Estimates, from a fitted model

# ML-estimated bulk modulus [GPa]; ML-estimated formation enthalpy [eV/atom]; ML-estimated Debye temperature [K]; ML-estimated highest optical phonon frequency [cm⁻¹]; ML-estimated melting point T_m [kelvins]
Mn3W2S10 37.6 -0.73 235 440 1263
Fe1.5Mg0.5SiO4 139 -2.5 573 983 1599
EuAl2.91Si1.09 60 -0.42 352 386 1275
As0.05Sb0.95 40.5 -0.03 208 161 776
BNTi2 245 -1.4 867 763 2758
cubic MgMnCrNi [Im-3m] 100 -0.03 370 318 1270
MnYSe3 59 -1.4 240 234 1436
monoclinic K2Al2As2.4P0.6 [P21/c] 30.9 -0.70 248 454 1218
Dy3C3O10F 126 -2.8 445 1579 1527
Te2Pd0.9Au0.1 [P-3m1] 63 -0.29 207 185 996
Zr2V12Si3S28 80 -1.2 380 540 1592
V3CoH16N4O11 35.1 -1.1 388 2852 633
Pd15Ge4 173 -0.41 264 238 1359
BaTi2Sn6Ru5 124 -0.43 277 300 1600
MgBr2C4N4 13.6 0.02 200 2359 467
Pd5Pt3 232 -0.02 266 217 1848
Mo3O2Cl11 14.4 -1.1 174 847 486
Cs0.98Rb0.02PrS2 41.5 -2.1 235 250 1793
Ag2Sn6H3SClO4 32.9 -0.79 200 1597 745
ZrTiInSe 100 -0.9 288 277 1726
PHCd2O3F2 55 -2.0 265 1917 1001
PbAuIO2 49.8 -0.69 149 562 955
RbMo(HVO3)2 84 -2.0 393 1606 1372
monoclinic Ca(BrO3)2 [P21] 26.8 -0.79 274 855 706